# Values estimated by a neural network (not simulated directly)

With ML-r²SCAN+rVV10, we obtain for PoMoWSeS2 (P-42m) (at 300 K) a phonon thermal diffusivity of 11.3 mm²/s.
With ML-DFT-r2SCAN, we obtain for RbNaLaTaO5 (P4/nmm) (at 300 K) a phonon thermal diffusivity of 1.26 mm²/s.
With ML-DFT-r2SCAN, we obtain for SrZnP (C2/m) (at 300 K) a phonon thermal diffusivity of 2.63 mm²/s.
Calculations on NaZnSiO3(OH) (P2_12_12_1) (at 300 K) with ML-DFT-r2SCAN yield a phonon thermal diffusivity of 0.86 mm²/s.
Calculations on ZnHfNb2O8 (P2) (at 300 K) with ML-DFT-r2SCAN yield a phonon thermal diffusivity of 1.18 mm²/s.
With ML-r²SCAN+U, we obtain for AlCr2CoO6 (R3) (at 300 K) a phonon thermal diffusivity of 11.9 mm²/s.
With ML-r²SCAN+U, we obtain for Co3(AlO3)2 (Pnnm) (at 300 K) a phonon thermal diffusivity of 3.30 mm²/s.
Calculations on MgIn2(BO3)2 (P-1) (at 300 K) with ML-DFT-r2SCAN yield a phonon thermal diffusivity of 1.77 mm²/s.
Calculations on AlCr(BO3)2 (R-3) (at 300 K) with ML-r²SCAN+U yield a phonon thermal diffusivity of 13.2 mm²/s.
Calculations on Ho2AlGaO6 (P-1) (at 300 K) with ML-r²SCAN+U yield a phonon thermal diffusivity of 2.40 mm²/s.
With ML-DFT-r2SCAN, we obtain for Ra3Sr2Li8Si3O15 (Pmm2) (at 300 K) a phonon thermal diffusivity of 0.65 mm²/s.
With ML-DFT-r2SCAN, we obtain for LuZrSi2O7 (C2) (at 300 K) a phonon thermal diffusivity of 2.93 mm²/s.
With ML-r²SCAN+U, we obtain for Nd2ScV3WO12 (P2_1) (at 300 K) a phonon thermal diffusivity of 1.54 mm²/s.
Calculations on Ti3NbB3O13 (R3) (at 300 K) with ML-DFT-r2SCAN yield a phonon thermal diffusivity of 2.43 mm²/s.
Calculations on C18H10BF2N3 (C2/c) (at 300 K) with ML-r²SCAN+U yield a phonon thermal diffusivity of 1.51 mm²/s.
Calculations on HgP2 (P43212) (at 300 K) with ML-DFT-r2SCAN yield a phonon thermal diffusivity of 1.38 mm²/s.
Calculations on Y2SnI2 (P-3m1) (at 300 K) with ML-r²SCAN+rVV10 yield a phonon thermal diffusivity of 3.48 mm²/s.
With ML-DFT-r2SCAN, we obtain for Sr2CaBi2O8 (P21) (at 300 K) a phonon thermal diffusivity of 0.69 mm²/s.
With ML-r²SCAN+rVV10, we obtain for Ba3GeO (Pnma) (at 300 K) a phonon thermal diffusivity of 0.74 mm²/s.
Calculations on La2Y3B10Cl5O20 (Pm) (at 300 K) with ML-DFT-r2SCAN yield a phonon thermal diffusivity of 1.04 mm²/s.
With ML-r²SCAN+rVV10, we obtain for Li2CuSnS4 (P4_2) (at 300 K) a phonon thermal diffusivity of 2.69 mm²/s.
Calculations on C4H8Cl2MgO2 (C2/c) (at 300 K) with ML-r²SCAN+rVV10 yield a phonon thermal diffusivity of 0.86 mm²/s.
With ML-DFT-r2SCAN, we obtain for CaZnP (C2/m) (at 300 K) a phonon thermal diffusivity of 2.67 mm²/s.
Calculations on AlSiAgTeSe3 (Cc) (at 300 K) with ML-r²SCAN+rVV10 yield a phonon thermal diffusivity of 0.72 mm²/s.